A machine-learned model estimated all of the following values to approximate the stated functional; they are not calculations or measurements. Some random noise has been added.

Note on Se at a site normally held by Si at the interface of Si (001) with an overlayer of Cr3Si (remark: an idealized interface): segregation energy (final minus initial energy as the dopant leaves the semiconductor interior for the best interface site) with ML-estimated r2SCAN is about -2.2 eV.
The interface segregation energy (referenced to the dopant inside the semiconductor, negative if the best interface site attracts it) obtained with ML-estimated r2SCAN for the F interstitial at an interface site in the amorphous Ho2Si2O7/Si (001) stack (remark: an idealized interface; a learned potential made the glass) is -1.71 eV.
The ML-estimated r2SCAN number for the best-site segregation energy of In occupying one Si site at the interface between V3Ge and Si (111) (remark: an idealized interface) is -1.4 eV.
Checked the ML-estimated r2SCAN segregation energy for a substitutional S atom at the junction of amorphous Y0.8Al0.2O1.5 and Si (001) (remark: an idealized interface; a learned potential made the glass) and got -1.7 eV.
For Al at a site normally held by Ge where TiGe2 meets Ge (111) (remark: an idealized interface), the ML-estimated r2SCAN segregation energy (minimum dopant energy over interface sites minus its energy within the semiconductor) is -0.6 eV.
The ML-estimated r2SCAN number for the interfacial segregation energy (energy at the preferred interface site, taking the semiconductor interior as zero) of the Pt interstitial at an interface site in the Na/Si (110) stack (remark: an idealized interface) is -1.9 eV.
If ML-estimated r2SCAN is used for one As atom in place of a host Ge atom at the interface of ScSi on Ge (001) (remark: an idealized interface), the resulting interface segregation energy (lowest-energy interface site minus semiconductor bulk site) is about -1.3 eV.
The ML-estimated r2SCAN number for the dopant segregation energy (best interface site relative to the semiconductor interior, negative if the interface is preferred) of substitutional Sb at the boundary between Ge (001) and a film of Au (remark: an idealized interface) is -1.0 eV.
[ML-estimated r2SCAN] The interfacial segregation energy for an interstitial Zr atom at the interface that SiGe (110) forms with ScIr2 (relaxed from COD 2310175) (remark: an idealized interface) is -2.49 eV.
Question: For a single Be atom replacing Si at the interface between PtGe2 and Si (110) (remark: an idealized interface), what is the segregation energy (energy change on moving the dopant from inside the semiconductor to its most stable interface site) in ML-estimated r2SCAN? Answer: -2.5 eV.
This section concerns a single In atom replacing Si at the interface of Si (110) with an overlayer of Ti2Cu3 (remark: an idealized interface), whose interface segregation energy (lowest-energy interface site minus semiconductor bulk site) in ML-estimated r2SCAN is -1.6 eV.
Here the segregation energy per atom (most stable interface position minus a position inside the semiconductor) for Ge on the Si sublattice at the interface that Si (111) forms with Y (remark: an idealized interface) is given by ML-estimated r2SCAN as -0.4 eV.
With ML-estimated r2SCAN, the solute segregation energy (energy with the dopant at its preferred interface site less that with it in the semiconductor) for one Be atom in place of a host Si atom at the SiGe3 (001) face beneath a layer of amorphous Ta0.8Zr0.2O2.4 (remark: an idealized interface; a learned potential made the glass) is about -1.2 eV.
In the ML-estimated r2SCAN description of Hf5Si3 on Ge (110) with interstitial O at the interface (remark: an idealized interface), the bulk-to-interface transfer energy (dopant energy at the best interface site minus that in the semiconductor) is about -1.72 eV.
The ML-estimated r2SCAN data give the dopant segregation energy for interstitial Co in the interfacial region of NiGe/Si (111) (remark: an idealized interface) as -1.69 eV.
Question: For a single Ti interstitial at an interface site in the ZrOs/Si (001) stack (remark: an idealized interface), what is the interfacial segregation energy (energy at the preferred interface site, taking the semiconductor interior as zero) in ML-estimated r2SCAN? Answer: -1.2 eV.
